Mo-Re-Pd compound Mo2Re5Pd (No. 129); ML-r2SCAN meta-GGA; predicted bandgap 0.00 eV
Sr-Pd-Al compound SrPd2Al5 (No. 71); ML-r2SCAN meta-GGA; predicted bandgap 0.00 eV